Machine-learning estimates, not calculations

The Cr interstitial paired with Hf at a site normally held by O at nearest-neighbour distance in monoclinic HfO2 was studied in ML-predicted HSE06 (remark: shallow levels aren't counted), where its transition level below conduction band (-2/-3) equals 0.05 eV.